Neural-network predictions for real and hypothetical materials.

According to ML-r2SCAN, BaCaGa2Si2 (C222) has a predicted band gap of 0.00 eV.
According to ML-r2SCAN+rVV10, ZnAl2HfN4 (I-42m) has a predicted band gap of 3.33 eV.